Estimates, from a fitted model

For each compound: ML-estimated fundamental band gap [eV]; ML-estimated atomic volume [Å³/atom]
SiSe6In2Cu2 | 1.51 23.8
Al0.38Ga1.62HgSe4 | 2.06 25.2
SrSnTe3 | 0.57 34.6
Cu2SnGeS4 | 1.78 20.4
Er2K2O10Ti3 | 3.37 12.53
Ag2SrSiSe4 | 1.60 24.7
ErTlTe2 | 0.98 33.3
Mg2SiSe4 | 3.02 23.2
AlPdBr4 | 2.69 30.2
W0.95Co0.05Se2 | 1.50 20.3
Dy8VSe6O10 | 1.17 17.26
Sr0.9Ba0.1Cl2 | 7.42 28.5
Zn1.16Cu1.72Sn0.99Se3.84S0.16 | 1.03 23.0
FeGa2.1Al0.9 | 0.32 15.55
BaYGe4N7 | 3.46 13.55
Al0.69In0.31P | 2.38 21.9
InAs0.99Nb0.01 | 0.44 27.8
Pnma SnSe0.67S0.3I0.006Br0.024 | 0.95 26.3
RbHo0.5Y0.5S2 | 3.83 27.1
GaCrI6 | 1.43 37.5
Mg0.92Be0.08Cd4Se5 | 2.17 27.3
SrGa2SiS6 | 3.64 22.0
HgZr0.39Hf0.61O3 | 3.13 13.19
RbCe2AsS7 | 2.21 25.9
AlO6RuSb | 1.69 10.31
NiNa3SrO4 | 1.24 13.89
C2/m K4Sr2Br5O10 | 3.96 20.3
Zn3As4 | 0.97 20.5
K3Ni2AsSe11 | 1.27 26.4
RbZn4Ga5Se12 | 2.42 24.9
Sr0.95Sn0.05Nb2O6 | 3.37 13.10
Ag2Cd(SeO3)2 | 3.44 14.64